These calculated values have been blurred a little, so none is exact

| crystal | space group | system | functional | remark | result |
|---|---|---|---|---|---|
| monoclinic HfO2 | P21/c | one Y atom in place of a host Hf atom as a nearest neighbour of W substituting for Hf | approximate HSE06 | - | (0/-1) level measured from the valence band maximum 3.4 eV |
| α-Al2O3 | - | La in place of one Al atom paired with a Si_Al substitution | approximate HSE06 | - | ε(+2/+1) referenced to the valence band edge 0.84 eV |
| diamond cubic Si | - | S on Si's site next to a vacancy of Si | approximate HSE06 | at or just beyond a band edge in HSE06 | +2/+1 charge-state transition energy above the VBM 0.16 eV |